Estimates, from a fitted model

Columns: ML-estimated average volume per atom [Å³]; ML-estimated Debye temperature [kelvin]; ML-estimated bulk modulus K [GPa]; ML-estimated enthalpy of formation from the elements [eV/atom]
Sm2In16Pt7 = 21.2, 220, 98, -0.58
AgMo₆F₁₃ = 13.90, 240, 47.4, -2.16
Na2Gd3SbO8 = 13.59, 400, 108, -2.93
Cd3LaCO3F7 = 13.41, 290, 83, -2.62
Pb₂SeO₅ = 16.29, 200, 42.0, -1.12
SmPbMo₂O₈ = 14.59, 300, 81, -2.34
AsC₃Se₃ClF₁₁ = 17.39, 160, 9.4, -1.42
Sb₂Te₁.₅₉S₁.₄₁ = 28.4, 180, 34.0, -0.21